Surrogate-model predictions

{"compound": "I-42d CuGaS2(110) on Pbcn Rh2S3(001)", "method": "estimated r2SCAN+rVV10", "interfacial work of separation [J/m²]": 0.89}